Estimates, from a fitted model

Columns: ML-estimated E_g [eV]; ML-estimated thermal conductivity λ [W/mK]; ML-estimated static dielectric constant
K4P4H7Ni2O18 = 5.01 1.86 5.9
In0.58Ga1.42HgSe4 = 1.84 0.97 13
BaSn0.1Si1.9S5 = 3.75 1.17 9
K0.15CoAg0.85O2.06 (space group P6_3/mmc, No. 194) = 1.19 4.90 12
RbLaGeS4 = 3.44 1.05 11
BaZnO4 = 3.98 1.74 12
LiAlHfO4 (space group R-3, No. 148) = 6.26 3.92 12
Li0.33GaAg0.67Se2 = 2.04 0.77 9
indium sulfide bromide = 3.02 1.79 11
Ca2Sb2Se5 = 1.19 1.00 43
CsHf0.54W1.46O6 = 3.51 1.60 21
SrY2Se1.2O2.8 = 3.71 3.80 14
Hf0.91Fe0.09S2 = 1.74 4.89 21
Eu2Se0.7S0.3O2 = 1.75 2.38 16
Sr2SbGaSe5 (space group Cmc2_1, No. 36) = 1.94 0.60 19
Cs2CuS2(H2O)2 = 2.70 0.74 6.7
Cd3Bi3Pt2Br3O8 = 2.20 0.99 16
CoFe0.42Ga1.58O4 = 2.39 5.3 12
CsYS2 = 3.89 2.26 11
Si0.92C0.08O2 = 8.39 3.88 4.7
BaGePbS4 (space group Pnma, No. 62) = 2.44 0.71 24
ZrO1.96Se0.04 = 5.01 6.1 23
BaSnPdRh6Se13 = 0.41 1.16 19
CaSi2H2O4 = 7.10 3.25 5.9